Estimates from a network trained on simulations for real and hypothetical materials (not simulated directly).

Formula, Theory, Remark, Predicted optical band gap (Tauc) [eV]
glassy Se₇₉Al₁₄Sb₇, ML-r2SCAN with HSE06's shift, a learned potential made the glass; this method failed a lab check, 1.36
amorphous Zr35Al34Ta31 oxide, ML-r2SCAN with HSE06's shift, a learned potential made the glass; this method failed a lab check, 4.95